| formula | theory | remark | result |
|---|---|---|---|
| Lu₂O₃(110) contacted by La₂BiO₂(103) | ML-r2SCAN+rVV10 with HSE06 band edges | this method failed a lab check | Schottky barrier to the conduction band 2.00 eV |
| a-S₇₀Sb₁₉Ge₁₁ | an ML model of a learned potential | - | ρ_mass 3.19 g/cc |
| Cu(001) deposited on Li₂O(111) | ML-r2SCAN+rVV10 with HSE06 band edges | - | Schottky barrier to the conduction band 4.61 eV |
| a-In₂O₃–ZnO–SiO₂ (37 mol% In₂O₃, 37 mol% ZnO, 26 mol% SiO₂) | ML-r2SCAN+rVV10 | a learned potential made the glass | Young's modulus E 96 GPa |